Formula  Space group  System  Theory  Remark  Result
U2V4H6WO22  P21/c  -  ML-r²SCAN+rVV10  -  predicted VBM–CBM gap 2.53 eV
trigonal YMg14ScN4  P-3m1  -  ML-r2SCAN  -  plasma frequency 4.34 eV
YbZr2O6  Pnma  (101) surface  ML-r2SCAN  -  γ_surf 1.08 J m⁻²
monoclinic RhAs2  P21/c  substitutional carbon impurity at the arsenic site (C_{As})  ML-r²SCAN with HSE06 band edges  further charges may be stable  (0/-1) acceptor level above the valence band 0.03 eV